Surrogate-model predictions

Compound	Symmetry	Case	Functional	Result
4H-SiC	-	Ga–C defect pair (Ga_{C}–Cᵢ)	ML-HSE06	complex binding energy (positive if bound) for (Ga_{C}–Cᵢ)²⁺ formed from Ga_{C}⁰ + Cᵢ²⁺ 2.15 eV
zinc-blende GaP	F-43m	Be on Ga's site next to interstitial K	ML-estimated HSE06	complex binding energy (positive if bound) for neutral defects 2.76 eV
β-Ga₂O₃	C2/m	In–Zn defect pair (InGa–ZnGa)	ML-HSE06	complex binding energy (positive if bound) for (In_{Ga}–Zn_{Ga})¹⁺ formed from In_{Ga}⁰ + Zn_{Ga}¹⁺ 0.01 eV
2H-MoS₂	P6₃/mmc	Mg–P defect pair (MgMo–PMo)	ML-estimated HSE06	complex binding energy (positive if bound) for (Mg_{Mo}–P_{Mo})³⁻ formed from Mg_{Mo}²⁻ + P_{Mo}¹⁻ -0.16 eV
wurtzite ZnO	P63mc	In on Zn's site next to interstitial Li	ML-estimated HSE06	complex binding energy (positive if bound) for (In_{Zn}–Liᵢ)²⁺ formed from In_{Zn}¹⁺ + Liᵢ¹⁺ -0.49 eV
α-SnO	P4/nmm	interstitial Cl next to interstitial Sn	ML-HSE06	complex binding energy (positive if bound) for neutral defects 1.2 eV
HfSiO4	I41/amd	interstitial Fe next to interstitial O	ML-estimated HSE06	complex binding energy (positive if bound) for (Feᵢ–Oᵢ)¹⁻ formed from Feᵢ¹⁺ + Oᵢ²⁻ 1.45 eV
hexagonal GaN	-	La–Y defect pair (LaGa–YGa)	surrogate HSE06	complex binding energy (positive if bound) for (La_{Ga}–Y_{Ga})⁰ formed from La_{Ga}⁰ + Y_{Ga}⁰ -0.05 eV
diamond (C)	-	Be–Ni defect pair (Beᵢ–Niᵢ)	ML-estimated HSE06	complex binding energy (positive if bound) for neutral defects 1.5 eV
cubic AlAs	-	Fe–Li defect pair (FeAl–LiAl)	ML-predicted HSE06	complex binding energy (positive if bound) for Fermi energy at mid-gap 0.08 eV
monoclinic HfO2	P21/c	Li on Hf's site next to Si on Hf's site	ML-predicted HSE06	complex binding energy (positive if bound) for (Li_{Hf}–Si_{Hf})⁴⁻ formed from Li_{Hf}³⁻ + Si_{Hf}¹⁻ 0.31 eV
θ-Al₂O₃	-	Re–Ni defect pair (Re_{Al}–Niᵢ)	ML-estimated HSE06	complex binding energy (positive if bound) for neutral defects 0.82 eV
Hf1 O4 Zr1	Pc	Al–vacancy defect pair (AlHf–VZr), an ordered alloy	surrogate HSE06	complex binding energy (positive if bound) for (Al_{Hf}–V_{Zr})⁰ formed from Al_{Hf}⁰ + V_{Zr}⁰ 1.06 eV
baddeleyite (ZrO₂)	-	Ta–Li defect pair (Ta_{Zr}–Liᵢ)	estimated HSE06	complex binding energy (positive if bound) for (Ta_{Zr}–Liᵢ)¹⁺ formed from Ta_{Zr}⁰ + Liᵢ¹⁺ 0.14 eV
beta-Si₃N₄	-	Sn–Si defect pair (Sn_{Si}–Siᵢ)	surrogate HSE06	complex binding energy (positive if bound) for neutral defects 2.06 eV
alpha-Ge	-	Bi–Cr defect pair (Bi_{Ge}–Crᵢ)	ML-estimated HSE06	complex binding energy (positive if bound) for (Bi_{Ge}–Crᵢ)⁰ formed from Bi_{Ge}¹⁺ + Crᵢ⁰ + e⁻ 0.21 eV
Ga1 In1 O4 Zn1	P2/m	La–Ga defect pair (La_{Zn}–Gaᵢ), an ordered alloy	ML-predicted HSE06	complex binding energy (positive if bound) for (La_{Zn}–Gaᵢ)⁰ formed from La_{Zn}¹⁺ + Gaᵢ¹⁺ + 2 e⁻ -0.08 eV
wurtzite BeO	P6₃mc	Se–Ti defect pair (SeO–TiBe)	ML-HSE06	complex binding energy (positive if bound) for (Se_{O}–Ti_{Be})²⁺ formed from Se_{O}⁰ + Ti_{Be}²⁺ 0.77 eV
α-quartz SiO₂	P3₂21	Sn–vacancy defect pair (SnSi–VO)	ML-estimated HSE06	complex binding energy (positive if bound) for (Sn_{Si}–V_{O})¹⁻ formed from Sn_{Si}¹⁻ + V_{O}⁰ 1.89 eV
2H-WSe₂	-	In–Mo defect pair (InW–MoW)	ML-estimated HSE06	complex binding energy (positive if bound) for Fermi energy at the valence band edge -0.03 eV
2H-AlN	-	Sc–Fe defect pair (Sc_{Al}–Feᵢ)	ML-estimated HSE06	complex binding energy (positive if bound) for Fermi energy at the valence band edge 0.19 eV
sinoite (Si₂N₂O)	-	F–Li defect pair (FO–LiSi)	ML-predicted HSE06	complex binding energy (positive if bound) for neutral defects 5.79 eV
fluorite CaF₂	-	Cd–Zr defect pair (CdCa–ZrCa)	ML-HSE06	complex binding energy (positive if bound) for neutral defects 0.8 eV
bixbyite In2O3	Ia-3	Fe on In's site next to interstitial F	ML-predicted HSE06	complex binding energy (positive if bound) for (Fe_{In}–Fᵢ)⁰ formed from Fe_{In}⁰ + Fᵢ⁰ 0.29 eV